Surrogate-model predictions

According to ML-estimated r2SCAN+rVV10, an Ir2Si(010) (Pnma)/Ba2TiO4(10-1) (P21/c) stack (remark: this method failed a lab check: work of separation) has an interfacial work of separation of 1.22 J/m^2. According to ML-estimated r2SCAN+rVV10, Al(111) on Ti-ended Ti3AlC2(0001) (312 MAX structure) (remark: this method has passed no lab check, and failed one on pairs that react) has an interfacial work of separation of 3.68 J/m^2. According to ML-estimated r2SCAN+rVV10, a La(0001) (P63/mmc)/Mo(100) (Im-3m) stack has an interfacial work of separation of 3.36 J/m^2. According to ML-estimated r2SCAN+rVV10, a WC(10-10) (P-6m2)/PrSF(001) (P4/nmm) stack (remark: this method failed a lab check: work of separation) has an interfacial work of separation of 1.46 J/m^2. At the ML-estimated r2SCAN+rVV10 level, a SrNbO3(010) (Pnma)/ScNi2(111) (Fd-3m) stack shows an interfacial work of separation of 2.77 J/m^2. At the ML-estimated r2SCAN+rVV10 level, a MoO2(100) (P21/c)/LiBr(110) (Fm-3m) stack (remark: this method failed a lab check: work of separation) shows an interfacial work of separation of 0.63 J/m^2. According to ML-estimated r2SCAN+rVV10, a ZrNi3(10-10) (P63/mmc)/Hf2S(10-12) (P63/mmc) stack has an interfacial work of separation of 4.23 J/m^2. According to ML-estimated r2SCAN+rVV10, a TmTl(100) (Pm-3m)/ScB2(0001) (P6/mmm) stack has an interfacial work of separation of 4.11 J/m^2. According to ML-estimated r2SCAN+rVV10, Cm AlGa3N4(010) [wurtzite (11-20)] on Cm ScAl3N4(010) [wurtzite (11-20)] has an interfacial work of separation of 4.41 J/m^2. At the ML-estimated r2SCAN+rVV10 level, La(001) on WSi-ended W5Si3(110) (W5Si3 structure) (remark: this method has passed no lab check, and failed one on pairs that react) shows an interfacial work of separation of 3.02 J/m^2. At the ML-estimated r2SCAN+rVV10 level, a CaPtO3(110) (Cmcm)/HfO2(110) (Fm-3m) stack shows an interfacial work of separation of 2.64 J/m^2. According to ML-estimated r2SCAN+rVV10, a Nb3Pt(110) (Pm-3n)/Ba3MgNb2O9(11-20) (P-3m1) stack (remark: this method failed a lab check: work of separation) has an interfacial work of separation of 2.49 J/m^2. At the ML-estimated r2SCAN+rVV10 level, a CoSi(100) (P213)/CoGa3(100) (P42/mnm) stack shows an interfacial work of separation of 2.8 J/m^2. According to ML-estimated r2SCAN+rVV10, a ZrW2(110) (Fd-3m)/YFeO3(100) (Pnma) stack (remark: this method failed a lab check: work of separation) has an interfacial work of separation of 3.33 J/m^2. At the ML-estimated r2SCAN+rVV10 level, a ZrIr3(100) (Pm-3m)/W2B(001) (I4/mcm) stack shows an interfacial work of separation of 7.31 J/m^2. At the ML-estimated r2SCAN+rVV10 level, a TaAs2(20-1) (C2/m)/Zr2Si(001) (I4/mcm) stack shows an interfacial work of separation of 3.58 J/m^2. According to ML-estimated r2SCAN+rVV10, Al(111) on Ti-ended Ti2SnC(0001) (211 MAX structure) (remark: this method has passed no lab check, and failed one on pairs that react) has an interfacial work of separation of 3.69 J/m^2. According to ML-estimated r2SCAN+rVV10, a VB2(10-11) (P6/mmm)/LaMg(110) (Pm-3m) stack has an interfacial work of separation of 2.7 J/m^2. At the ML-estimated r2SCAN+rVV10 level, a MgO(100) (Fm-3m)/AgCoO2(10-10) (P63/mmc) stack shows an interfacial work of separation of 0.88 J/m^2. According to ML-estimated r2SCAN+rVV10, a MoO2(100) (P21/c)/CoAl(110) (Pm-3m) stack has an interfacial work of separation of 2.17 J/m^2. According to ML-estimated r2SCAN+rVV10, a ScRh3(111) (Pm-3m)/AgCoO2(0001) (P63/mmc) stack (remark: this method failed a lab check: work of separation) has an interfacial work of separation of 2.73 J/m^2. According to ML-estimated r2SCAN+rVV10, a Ti2GaC(0001) (P63/mmc)/BiFeO3(11-20) (R3c) stack (remark: this method failed a lab check: work of separation) has an interfacial work of separation of 4.77 J/m^2. At the ML-estimated r2SCAN+rVV10 level, a BiO2(100) (C2/c)/Ge2ON2(110) (Cmc21) stack shows an interfacial work of separation of 1.86 J/m^2. According to ML-estimated r2SCAN+rVV10, a V2GaC(0001) (P63/mmc)/GaAs(111)B (F-43m) stack (remark: this method failed a lab check: work of separation) has an interfacial work of separation of 3.43 J/m^2.